| crystal | method | remark | EWF [eV] |
|---|---|---|---|
| Ti3Be on top of HfSiO4 | ML-r²SCAN | a learned potential made the glass; this method failed a lab check | 3.9 |
| crystalline Mo3VC4 on top of HfSiO4 | ML-r²SCAN | a learned potential made the glass; this method failed a lab check | 4.6 |
| largely disordered Zr3Pt on top of SiO2 | ML-r²SCAN | a learned potential made the glass; this method failed a lab check | 3.6 |
| crystalline Nb3Ru on top of HfO2, with 2 interfacial O atoms per nm² | ML-r²SCAN | a learned potential made the glass; this method failed a lab check | 4.0 |
| AuLa on top of ZrO2 | ML-r²SCAN | a learned potential made the glass; this method failed a lab check | 3.6 |
| LaW on top of ZrO2 | ML-r²SCAN | a learned potential made the glass; this method failed a lab check | 3.5 |
| crystalline Ni3AuC4 on top of ZrO2 | ML-r²SCAN | a learned potential made the glass; this method failed a lab check | 4.3 |
| crystalline WAlN2 on top of HfSiO4, with 7 interfacial O atoms per nm² | ML-r²SCAN | a learned potential made the glass; this method failed a lab check | 5.1 |
| ZrTi on top of SiO2 | ML-r²SCAN | a learned potential made the glass; this method failed a lab check | 3.7 |
| NbY on top of ZrO2 | ML-r²SCAN | a learned potential made the glass; this method failed a lab check | 3.6 |
| W3Au on top of Al2O3, with 7 interfacial O atoms per nm² | ML-r²SCAN | a learned potential made the glass; this method failed a lab check | 5.3 |
| GaPt on top of Al2O3, with 7 interfacial O atoms per nm² | ML-r²SCAN | a learned potential made the glass; this method failed a lab check | 5.5 |
| crystalline Ta3MoC4 on top of Al2O3 | ML-r²SCAN | a learned potential made the glass; this method failed a lab check | 4.0 |
| crystalline CdVC2 on top of HfO2 | ML-r²SCAN | a learned potential made the glass; this method failed a lab check | 4.0 |
| SnTi on top of HfO2, with 4.5 interfacial O atoms per nm² | ML-r²SCAN | a learned potential made the glass; this method failed a lab check | 3.9 |
| Ag3W on amorphous ZrO2 | ML-r²SCAN | a learned potential made the glass; this method failed a lab check | 4.0 |